A fitted model's guesses for possibly hypothetical materials.

At the ML-r²SCAN level, the (1 0 0) face of AlSi2O5 (Cmcm) shows a tensile surface stress averaged over directions of 1.58 N/m. At the ML-r²SCAN level, the (1 0 0) face of strontium chloride (P4_2/mnm) shows a tensile surface stress averaged over directions of 0.32 N/m.